# Values estimated by a neural network for materials that may not exist (not calculations)

- La0.5Bi0.5ScO3/BaSnO3 (substrate: YSc0.25In0.75O3(001)): an ML model of a dielectric-dependent hybrid + spin-orbit coupling (remark: this method failed a lab check) E_v(La0.5Bi0.5ScO3) - E_v(BaSnO3) 1.48 eV
- Ga1 Pd1 Zr4 [P4/mcc]: ML-r2SCAN Drude plasma energy ħΩ_p 2.66 eV
- Al–Ge–Sb–S glass (22 at.% Al, 17 at.% Ge, 24 at.% Sb and 37 at.% S): ML-r2SCAN+rVV10 (remark: a learned potential made the glass) tensile modulus 46.3 GPa
- Bi1 Ni1 Tc2 [Fm-3m]: ML-r2SCAN compression modulus 182 GPa
- La1 Li6 O3 S3 Sc1 [P21/m]: ML-HSE06 ion-clamped dielectric constant 4.21
- Cs2 Ni3 S4 [P63/mmc], nitrogen-on-sulfur substitution: ML-r2SCAN+rVV10 with HSE06 band edges (remark: further charges may be stable) trap level E_t − E_v (+1/0) 0.47 eV
- tetragonal Mo3B2 (100)/cubic FeSi (100) junction: ML-r2SCAN+rVV10 (remark: this method failed a lab check) work of separation 5.06 J/m²
- LiGaO2 (010) (β-NaFeO2 structure)/W (110) interface: ML-r2SCAN+rVV10 with HSE06 band edges n-type SBH 1.05 eV